Surrogate-model predictions

ML-estimated hybrid DFT (HSE06) run on m-HfO2, H at an interstitial site adjacent to Li at an interstitial site (remark: shallow levels aren't counted) finished: (2-/0) level relative to the valence band maximum = 5.69 eV
surrogate hybrid DFT (HSE06) run on diamond cubic Si, Co at an interstitial site adjacent to Fe at an interstitial site (remark: shallow levels aren't counted) finished: (+/2+) level relative to the valence band maximum = 0.27 eV
ML-hybrid DFT (HSE06) run on 2H-WSe2, substitutional Mn impurity at the W site adjacent to a substitutional Sr impurity at the W site (remark: shallow levels aren't counted) finished: (-/0) level relative to the valence band maximum = 0.42 eV
surrogate hybrid DFT (HSE06) run on A-La2O3, substitutional B impurity at the La site adjacent to a substitutional Fe impurity at the La site (remark: shallow levels aren't counted) finished: (3+/4+) level relative to the valence band maximum = 0.11 eV
ML-estimated hybrid DFT (HSE06) run on cubic Sc2O3, substitutional W impurity at the Sc site adjacent to F at an interstitial site (remark: shallow levels aren't counted) finished: (-/0) level relative to the valence band maximum = 4.9 eV
ML-estimated hybrid DFT (HSE06) run on α-Al2O3 in R-3c, rhombohedral, substitutional Cl impurity at the O site adjacent to a substitutional Sn impurity at the Al site (remark: shallow levels aren't counted) finished: (2-/0) level relative to the valence band maximum = 7.75 eV
ML-predicted hybrid DFT (HSE06) run on c-BN, substitutional Ta impurity at the B site adjacent to O at an interstitial site (remark: shallow levels aren't counted) finished: (2-/-) level relative to the valence band maximum = 5.52 eV
ML-hybrid DFT (HSE06) run on wurtzite ZnO, substitutional K impurity at the Zn site adjacent to a substitutional Nb impurity at the Zn site (remark: shallow levels aren't counted) finished: (+/2+) level relative to the valence band maximum = 1.98 eV